Estimated by a model fitted to DFT

According to estimated r²SCAN+rVV10, Ti$_3$AlC (110) on top of FeAl$_6$ (001) has a W$_{sep}$ of 3.9 J m⁻².
At the estimated r²SCAN+rVV10 level, Ir (001)/Li$_3$PO$_4$ (110) (remark: this method failed a lab check: a work of adhesion's change between two substrates) shows a W$_{sep}$ of 0.7 J m⁻².
At the estimated r²SCAN+rVV10 level, Cd(0001) on YSi(010) (CrB structure) (remark: this method has passed no lab check, and failed one on pairs that react) shows a W$_{sep}$ of 1.5 J m⁻².
At the estimated r²SCAN+rVV10 level, In (101)/B$_2$O$_3$ (01$\bar{1}$1) (remark: this method failed a lab check: a work of adhesion's change between two substrates) shows a W$_{sep}$ of 0.2 J m⁻².
At the estimated r²SCAN+rVV10 level, NdTe (100) on top of ScAl$_3$ (100) shows a W$_{sep}$ of 1.3 J m⁻².
At the estimated r²SCAN+rVV10 level, TiSe$_2$ (0001) on top of ThNi$_2$ (10$\bar{1}$0) shows a W$_{sep}$ of 2.1 J m⁻².
According to estimated r²SCAN+rVV10, fcc Co (111) on top of RuTe$_2$ (111) (remark: this method failed a lab check: work of separation) has a W$_{sep}$ of 2.1 J m⁻².
According to estimated r²SCAN+rVV10, Pmmn Cu3Sn(021) on Pnma Cr3C2(100) has a W$_{sep}$ of 3.1 J m⁻².
At the estimated r²SCAN+rVV10 level, β-W (110) on top of Si$_2$N$_2$O (110) (remark: this method failed a lab check: work of separation) shows a W$_{sep}$ of 2.7 J m⁻².
According to estimated r²SCAN+rVV10, TiRe (100) on top of Hf$_3$Ge$_2$ (110) has a W$_{sep}$ of 5.4 J m⁻².
According to estimated r²SCAN+rVV10, P63/mmc Ti(10-10) on Pnma PbBr2(001) (remark: this method failed a lab check: work of separation) has a W$_{sep}$ of 1.9 J m⁻².
At the estimated r²SCAN+rVV10 level, YbPd (111) on top of HoRh (110) shows a W$_{sep}$ of 2.4 J m⁻².